Neural-network predictions for real and hypothetical materials

| Compound | Space group | Functional | Remark | Result |
|---|---|---|---|---|
| (0001) BeTi2N2S2 surface | P-3m1 | ML-r2SCAN | - | ionisation energy 6.37 eV |
| Nb3V electrode on amorphous Al2O3, with 4.5 O/nm² at the interface | - | ML-r2SCAN | a learned potential made the glass | work of adhesion W_ad for rigid separation 2.29 J m⁻² |